Estimates, from a fitted model

Columns: ML-estimated band gap E_g [electron volts]; ML-estimated Debye temperature θ_D [K]; ML-estimated melting temperature T_m [K]
CdAg2SnS4 1.8 204 1163
In1.94O3Sn0.06 3.6 418 2006
Sn2SbS1.6Se0.4I3 1.6 146 677
K0.2Li0.8Ta3Te2O12 4.1 336 1419
LiTa0.2Nb0.8O3 3.9 515 1495
MgCd2Cl6 6.0 203 843
C0.3Ga0.7 1.1 433 1041
Sn3PdBr8 2.4 130 512
EuCaGeSe4 2.1 207 1271
Cs2Be0.85Sr0.15Sn3Te8 1.1 126 836
Ca10Si16(B2O17)3 7.8 649 1676
Tl6Hg9AsPS16 2.0 132 794
Li3AlS3 4.5 432 1296
La4Cd(SbS5)2 1.9 252 1402
MgNi2O3 3.8 662 2244
LaInV2O8 2.9 366 1594
Bi1.8Y0.2O3 3.0 252 1249
Sn0.12Pb0.88Se 0.09 173 1265
LuAgS2 2.6 213 1520
Sr8.007Ge2.003Al0.04Ho7.949Se24 2.0 225 1556
CuAl0.8Ga0.2Te2 1.8 229 1200
MgCr2O3.68Li0.32 2.9 631 2330
Cr2ScO5 2.3 635 2340
Br2Cl4Hf0.94Rb2Zr0.06 4.2 152 995
Hg0.92Cd0.08Cl2 4.2 118 563
SrAl3AgS6 3.4 289 1396
SrNd2Ru3O10 0.32 440 1795
Ba3Ge(BiSe4)2 0.9 183 1258
Ca2CoGe2O7 3.4 366 1598
Ba4.8V3Cd0.2FO12 3.9 328 1734
Zn5.4GaSn0.6O8 3.0 433 1836
Fm-3m K2S0.2Te0.8 2.0 172 1132